Properties predicted by machine learning for known or invented materials:

ML-r²SCAN+rVV10 with HSE06 band edges run on C2/c Cu6Sn5(100) on P4mm BaTiO3(110) (remark: this method failed a lab check) finished: electron barrier = 0.03 eV
ML-r²SCAN+rVV10 with HSE06 band edges run on C2/m CoGe(001) on C2/m Al2O3(100) (remark: this method failed a lab check) finished: electron barrier = 2.27 eV
ML-r²SCAN+rVV10 with HSE06 band edges run on Fm-3m TbTe(100)/Fm-3m LiBr(100) interface (remark: this method failed a lab check; 4f levels left out) finished: electron barrier = 1.90 eV
ML-r²SCAN+rVV10 with HSE06 band edges run on P4₁32 Ta₃Al₂C(110)/P-4m2 AlInAs₂(100) [zincblende (110)] interface (remark: this method failed a lab check) finished: electron barrier = 0.57 eV
ML-r²SCAN+rVV10 with HSE06 band edges run on R-3m Sb(0001)/Pbam Ca₂SnO₄(010) interface (remark: this method failed a lab check) finished: electron barrier = 1.10 eV
ML-r²SCAN+rVV10 with HSE06 band edges run on Pnnm CuSe₂(010)/P4/nmm BiOF(001) interface (remark: this method failed a lab check) finished: electron barrier = 1.95 eV
ML-r²SCAN+rVV10 with HSE06 band edges run on Fm-3m HoTe(100)/Fm-3m KH(100) interface (remark: this method failed a lab check; 4f levels left out) finished: electron barrier = 0.69 eV
ML-r²SCAN+rVV10 with HSE06 band edges run on P-3m1 Ag₂F(10-10)/Pmc2₁ ScAlN₂(110) [wurtzite (10-10)] interface (remark: this method failed a lab check) finished: electron barrier = 3.18 eV